Estimates, from a fitted model

Columns: ML-estimated characteristic Debye temperature [K]; ML-estimated energy of formation [eV/atom]; ML-estimated Young's modulus [GPa]; ML-estimated hardness H [GPa]
Se₀.₁S₀.₉: 179 -0.02 16.7 0.63
InCuO₀.₂S₁.₈: 266 -0.64 70 2.74
Gd₃Cu₄Ge₄: 331 -0.63 146 5.1
HoMgIn: 287 -0.47 97 2.53
Pt₅SnSb (No. 123): 217 -0.40 137 3.07
Ir0.8372Rh0.0728S2: 333 -0.48 158 8.8
SmRu₄B: 317 -0.25 194 7.4
V₀.₂₆Nb₀.₇₄: 283 -0.02 99 2.13
NdSb₂Ru₂: 255 -0.65 132 4.22
Mn₀.₆₅Zn₀.₃₅: 391 -0.08 145 3.99
BaNi₂Bi₂: 160 -0.40 51 2.27
ErFeGe₃: 305 -0.47 129 4.02
Mo₀.₉Co₀.₁: 425 0.01 306 6.9
Y₀.₇₅La₀.₂₅Fe₄B₄: 602 -0.42 286 17.0
F₀.₀₈H₁.₉₂: 160 -0.04 3.49 0.486
LaFePO₀.₉F₀.₁: 360 -2.1 131 5.5